ML estimates for real and hypothetical materials (not calculations):

Calculations on the (011) facet of YOs₄Zr₁₂ [C222₁] with ML-r²SCAN yield a γ_surf of 1.8 J/m2.

With ML-PBEsol, we obtain for the (010) facet of Nd₅La₂ [Pnnm] a γ_surf of 0.9 J/m2.